Predictions of a model fitted to DFT for known or invented materials (not first-principles results)

We ran ML-r²SCAN on Bi3Au4Sn7 (No. 12) and found that its solar absorptance of an opaque sample is 24.6 %.

We ran ML-r²SCAN on Zr4InGaC2 (No. 187) and found that its solar absorptance of an opaque sample is 48.3 %.

When ScInMg (No. 44) is calculated with ML-r²SCAN, the solar absorptance of an opaque sample is 43.4 %.

We ran ML-r²SCAN on SrFGa (P63/mmc) and found that its solar absorptance of an opaque sample is 57.2 %.

When Mg2ZnGa5 (Pbam) is calculated with ML-r²SCAN, the solar absorptance of an opaque sample is 11.1 %.

When Ca2ZnNi2MoN4 (No. 115) is calculated with ML-r²SCAN, the solar absorptance of an opaque sample is 61.0 %.

We ran ML-r2SCAN+rVV10 on Cu4MnTe4 (No. 123) and found that its solar absorptance of an opaque sample is 59.7 %.

We ran ML-r²SCAN on Sc9Sb2As (C2/c) and found that its solar absorptance of an opaque sample is 49.7 %.

When Y6Mn2Pt (Immm) is calculated with ML-r²SCAN, the solar absorptance of an opaque sample is 44.2 %.

We ran ML-r²SCAN on Ti4Al8CoCu2Rh (No. 225) and found that its solar absorptance of an opaque sample is 44.3 %.

When Ni2CuP (No. 225) is calculated with ML-r²SCAN, the solar absorptance of an opaque sample is 41.6 %.

We ran ML-r²SCAN on In5Pd4Ni (No. 123) and found that its solar absorptance of an opaque sample is 32.0 %.

When Ba2Sr3Al9 (No. 166) is calculated with ML-r²SCAN, the solar absorptance of an opaque sample is 42.6 %.

We ran ML-r²SCAN on YGa2Zn (No. 194) and found that its solar absorptance of an opaque sample is 38.6 %.

We ran ML-r²SCAN on Hf2NiCo (No. 11) and found that its solar absorptance of an opaque sample is 41.1 %.

We ran ML-r²SCAN on Zr3AuCu2 (No. 65) and found that its solar absorptance of an opaque sample is 39.3 %.